Machine-learning estimates, not calculations

[estimated hybrid DFT (HSE06)] diamond cubic elemental silicon, Mnᵢ–N_Si: binding energy (positive if they attract) (between neutral defects) = 2.29 eV
[ML-estimated hybrid DFT (HSE06)] beta-trisilicon tetranitride in P6₃/m, Zr_Si–Be_Si: binding energy (positive if they attract) (Be_Si(-1) + Zr_Si(0) → Be_Si–Zr_Si(-1)) = 0.4 eV
[ML-hybrid DFT (HSE06)] ordered Hf₀.₅Zr₀.₅O₂ in Pc, Sc_Hf–As_Hf, ordered alloy structure: binding energy (positive if they attract) (As_Hf(+1) + Sc_Hf(-1) → As_Hf–Sc_Hf(0)) = 0.29 eV
[estimated hybrid DFT (HSE06)] β-gallia, Sc_Ga–Be_Ga: binding energy (positive if they attract) (between neutral defects) = 0.09 eV
[ML-hybrid DFT (HSE06)] alpha-quartz SiO2 in P3221, C on O's site next to Fe on Si's site: binding energy (positive if they attract) (between neutral defects) = 2.6 eV
[surrogate hybrid DFT (HSE06)] m-zirconium oxide, Cuᵢ–Si_Zr: binding energy (positive if they attract) (Si_Zr(0) + Cu_i(+2) → Si_Zr–Cu_i(+2)) = 1.07 eV
[ML-predicted hybrid DFT (HSE06)] 3C-carborundum in F4̄3m, Hᵢ–Coᵢ: binding energy (positive if they attract) (Co_i(+1) + H_i(+1) + e⁻ → Co_i–H_i(+1)) = 1.03 eV
[surrogate hybrid DFT (HSE06)] baddeleyite-type hafnium dioxide, Coᵢ–N_O: binding energy (positive if they attract) (between neutral defects) = 3.14 eV
[ML-predicted hybrid DFT (HSE06)] wurtzite gallium(III) nitride, Sb_Ga–Ca_Ga: binding energy (positive if they attract) (Ca_Ga(-1) + Sb_Ga(+2) → Ca_Ga–Sb_Ga(+1)) = 0.93 eV
[ML-estimated hybrid DFT (HSE06)] B4 zinc(II) oxide, S_O–Be_Zn: binding energy (positive if they attract) (Be_Zn(0) + S_O(+2) → Be_Zn–S_O(+2)) = 0.67 eV
[ML-estimated hybrid DFT (HSE06)] hexagonal lanthanum(III) oxide, Cd_La–Al_La: binding energy (positive if they attract) (Al_La(0) + Cd_La(-1) → Al_La–Cd_La(-1)) = 0.25 eV
[ML-hybrid DFT (HSE06)] zinc-blende SiGe in F-43m, vacancy of Ge next to interstitial Cr, an ordered alloy: binding energy (positive if they attract) (v_Ge(0) + Cr_i(+1) → v_Ge–Cr_i(+1)) = 2.01 eV